Machine-learning estimates, not calculations

* Pm-3m PrCd(111) on Pm-3m YMg(110): surrogate r2SCAN+rVV10 interfacial work of separation 1.78 J/m^2
* SnO2(100) on ThCu2P2(0001): surrogate r2SCAN+rVV10 interfacial work of separation 0.69 J/m^2
* AgMg(110) on TiO2(001) (brookite structure): surrogate r2SCAN+rVV10 (remark: this method failed a lab check: a work of adhesion's change between two substrates) interfacial work of separation 1.15 J/m^2
* cubic CdS(111)B on BiF3(101): surrogate r2SCAN+rVV10 interfacial work of separation 0.61 J/m^2